monoclinic La4CaS7 (lanthanum calcium sulfide) (C2/m) by ML-DFT (r2SCAN) -> minimum lattice thermal conductivity 0.606 W/(m K)
Na2SrSnCl6 (R3) by ML-r2SCAN+rVV10 shifted to the HSE06 gap -> birefringence at 589 nm 0.0141